K3ZnNi2F9 (potassium zinc nickel fluoride) in C2/m | ML-r²SCAN+U | vibrational contribution to the free energy at 298 K 3 meV atom⁻¹